Estimated by a model fitted to DFT

| crystal | space group | case | functional | remark | result |
|---|---|---|---|---|---|
| monoclinic ZrO2 | P21/c | Fe on Zr's site next to interstitial H | ML-DFT-HSE06 | shallow levels aren't counted | (1−/3−) charge transition level above the VBM 4.61 eV |
| monoclinic HfO2 | P21/c | Cd on Hf's site next to In on Hf's site | estimated DFT-HSE06 | shallow levels aren't counted | (0/1−) charge transition level above the VBM 0.81 eV |
| corundum (aluminum(III) oxide) | - | titanium at the aluminum position next to boron at the aluminum position | ML-DFT-HSE06 | shallow levels aren't counted | (1+/0) charge transition level above the VBM 4.17 eV |